These calculated values have been blurred a little, so none is exact.

Based on approximate r2SCAN+rVV10 with HSE06 band edges, the valence band offset E_v(ZnGeN2) − E_v(HfO2) for t-HfO2 (100) covered by ZnGeN2 (010) is estimated at about 1.68 eV.
With approximate r²SCAN, the energy of the highest-lying transition state in which the impurity atom moves for Ti-vacancy-assisted migration of Ti-site Ru in rock-salt TiC (Fm-3m) (remark: The search reached its limit of time before it had tried every likely hop, so a lower path is likelier than usual; The C atoms round a vacancy of Ti can bond to each other in many ways, of which a search meets only some) is 4.7 eV.
With the approximate HSE06 functional, the energy barrier for migration within the (0 0 1) plane for Be_{i} migration in bulk 2H-WSe2 (P6_3/mmc, q = +2) works out to about 0.92 eV.
Within the approximate HSE06+SOC approximation, the valence band offset E_v(AlP) − E_v(Al0.4375Ga0.5625P) for AlP/Al0.4375Ga0.5625P on GaP(110) takes the value about -0.16 eV.
Estimated conduction band offset E_c(WS2) − E_c(BiTeBr) for the WS2/BiTeBr vdW heterojunction (approximate r2SCAN+rVV10 with HSE06 band edges): about 1.17 eV.
Next is a ZnSe/ZnTe0.5625S0.4375 heterostructure, (001) orientation, at the in-plane lattice constant of GaAs, where approximate HSE06+SOC puts the valence band offset E_v(ZnSe) − E_v(ZnS0.4375Te0.5625) at about -0.6 eV.
For a substitutional vanadium impurity at the Si site paired with a substitutional P impurity at the C site in 4H-SiC, we find the approximate HSE06 binding energy for P_{C}^1+ + vanadium_{Si}^1- → (P_{C}-vanadium_{Si})^0 (> 0 is attractive) to be 1.4 eV.
Property: ΔE relative to the closest pair (lowest found, q = 0, d = 4.26 Å); system: the (Ta_{Hf}–N_{O}) defect complex in monoclinic HfZrO4 (Pc, alloy with ordered site occupancy); approximate r²SCAN value: about 0.46 eV.
Note on the (Zn_{In}–Mg_{In}) defect complex in bixbyite In2O3 (Ia-3) (remark: the host may rearrange around Mg_In–Zn_In(+1)): donor level (1+/0) below E_c with approximate HSE06 is about 2.34 eV.
Evaluating the binding energy for F_{O}^1+ + Va_{O}^0 → (F_{O}-Va_{O})^1+ (> 0 is attractive) for the (Va_{O}–F_{O}) defect complex in rhombohedral perovskite LaAlO3 with approximate HSE06 gives -0.28 eV.
The approximate HSE06 number for the binding energy for E_F = E_v + E_g/2 (> 0 is attractive) of the (Si_{La}–Al_{La}) defect complex in hexagonal La2O3 is 0.09 eV.
